Estimated by a model fitted to DFT

According to ML-r2SCAN+rVV10, Na(100) (Im$\bar{3}$m) on Ti(0001) (P6$_3$/mmc) has an ideal work of separation of 1.16 J m-2.

At the ML-r2SCAN+rVV10 level, Hf$_3$Ge$_2$(110) (P4/mbm) on La$_2$SiO$_5$(10$\bar{1}$) (P2$_1$/c) (remark: this method failed a lab check: work of separation) shows an ideal work of separation of 1.68 J m-2.

At the ML-r2SCAN+rVV10 level, BaNbO$_3$(100) (Pm$\bar{3}$m) on Ge(100) (Fd$\bar{3}$m) (remark: this method failed a lab check: work of separation) shows an ideal work of separation of 1.98 J m-2.

According to ML-r2SCAN+rVV10, P63/mmc Ta3AlC2(0001) on Cmcm Nb2B3(010) has an ideal work of separation of 4.62 J m-2.

At the ML-r2SCAN+rVV10 level, TaO$_2$(110) (P4$_2$/mnm) on TlAlF$_4$(001) (P4/mmm) (remark: this method failed a lab check: work of separation) shows an ideal work of separation of 0.32 J m-2.

According to ML-r2SCAN+rVV10, Al(111) (Fm$\bar{3}$m) on Cu$_3$PSe$_4$(010) (Pmn2$_1$) (remark: this method failed a lab check: work of separation) has an ideal work of separation of 1.05 J m-2.

According to ML-r2SCAN+rVV10, P63/mmc Tb(0001) on P63/mcm Ti5Si3(0001) has an ideal work of separation of 2.92 J m-2.

At the ML-r2SCAN+rVV10 level, Fm-3m PrH2(110) on F-43m GaAs(100) (remark: this method failed a lab check: work of separation) shows an ideal work of separation of 1.63 J m-2.

At the ML-r2SCAN+rVV10 level, Mo$_2$N(001) (I4$_1$/amd) on Cu(111) (Fm$\bar{3}$m) shows an ideal work of separation of 3.03 J m-2.

At the ML-r2SCAN+rVV10 level, Cmcm ZrGe2(010) on Im-3m Ra(110) shows an ideal work of separation of 1.99 J m-2.

At the ML-r2SCAN+rVV10 level, HgPo(110) (Fm$\bar{3}$m) on RbI(110) (Fm$\bar{3}$m) (remark: this method failed a lab check: work of separation) shows an ideal work of separation of 0.28 J m-2.

At the ML-r2SCAN+rVV10 level, LaRh$_2$(111) (Fd$\bar{3}$m) on KPrTe$_2$(0001) (R$\bar{3}$m) (remark: this method failed a lab check: work of separation) shows an ideal work of separation of 0.74 J m-2.

According to ML-r2SCAN+rVV10, Cu(100) (Fm$\bar{3}$m) on NbSe$_3$(001) (P2$_1$/m) has an ideal work of separation of 1.5 J m-2.

According to ML-r2SCAN+rVV10, CoSi(111) (P2$_1$3) on ScB$_2$(0001) (P6/mmm) has an ideal work of separation of 4.7 J m-2.

At the ML-r2SCAN+rVV10 level, V$_3$B$_4$(110) (Immm) on VTc(100) (Pm$\bar{3}$m) shows an ideal work of separation of 5.55 J m-2.

At the ML-r2SCAN+rVV10 level, HfIr$_3$(100) (Pm$\bar{3}$m) on NbGa$_3$(001) (I4/mmm) shows an ideal work of separation of 5.73 J m-2.